Formula, Symmetry, System, Functional, Remark, Result
calcium lutetium oxide (CaLu₂O₄), "Cmcm, No. 63", -, ML-r2SCAN meta-GGA, -, mean lattice thermal conductivity with one isotope of each element at 300 K by the Boltzmann equation in r2SCAN 7.2 W/(m K)
KY3F10, Fm-3m, -, ML-r2SCAN meta-GGA, -, formation energy -3.92 eV/atom
(150)-oriented Ca₂GeS₂Cl₄ surface, "Ibam, No. 72", -, ML-r2SCAN meta-GGA, -, surface energy 0.18 J/m2
1L WSSe (S side down)/IrO₂(110) interface, -, -, ML-r2SCAN+rVV10, -, unrelaxed work of separation 0.54 J/m²
Zn5Se4S, R3m, As on Zn's site, ML-HSE06 hybrid DFT, further charges may be stable, transition level above valence band (0/-1) 1.95 eV
"BaTi₀.₅Ge₀.₅O₃/LaScO₃ interface, (001) orientation, at the in-plane lattice constant of BaTi₀.₅Ge₀.₅O₃", -, -, an ML model of a dielectric-dependent hybrid+SOC, this method failed a lab check, electron barrier from the first layer into the second 1.84 eV
bilayer Ac2CCl2, -, -, ML-r2SCAN+rVV10, this method failed a lab check, work of separation 0.249 J/m²
Y3Ag2In, P4/mmm, -, ML-r2SCAN meta-GGA, -, plasma frequency 3.78 eV